Estimates for ideal, clean interfaces

P-6m2 TaN(10-10) on Fm-3m CrN(100) | ML-estimated r²SCAN+rVV10 (remark: this method failed a lab check: work of separation) | work of separation per unit area 3.89 J m-2
Sr2Ge(001) (Pnma) covered by SiO2(101) (P4_12_12) | ML-estimated r²SCAN+rVV10 | work of separation per unit area 2.75 J m-2
InGaO3(0001) (P6_3/mmc) covered by AlInP2(112) (P-4m2) [zincblende (110)] | ML-estimated r²SCAN+rVV10 | work of separation per unit area 1.76 J m-2
Sb(0001) (R-3m) covered by Cr2AlC(10-10) (P6_3/mmc) | ML-estimated r²SCAN+rVV10 | work of separation per unit area 0.86 J m-2
FeNi3(111) (Pm-3m) covered by LaNi2(111) (Fd-3m) | ML-estimated r²SCAN+rVV10 | work of separation per unit area 3.24 J m-2
KErS2(0001) (R-3m) covered by Tm(10-10) (P6_3/mmc) | ML-estimated r²SCAN+rVV10 (remark: this method failed a lab check: work of separation) | work of separation per unit area 0.76 J m-2
I4/mcm W2B(001) on Pnma CaZrO3(010) | ML-estimated r²SCAN+rVV10 (remark: this method failed a lab check: work of separation) | work of separation per unit area 3.17 J m-2
SrMoO4(101) (I4_1/a) covered by LaZn5(10-10) (P6/mmm) | ML-estimated r²SCAN+rVV10 (remark: this method failed a lab check: work of separation) | work of separation per unit area 0.92 J m-2